Approximate values from a learned model (not first-principles results)

| compound | method | remark | zero-frequency dielectric constant |
|---|---|---|---|
| non-crystalline Si0.46Al0.27B0.15Ge0.12Ox | ML-r2SCAN | a learned potential made the glass | 4.77 |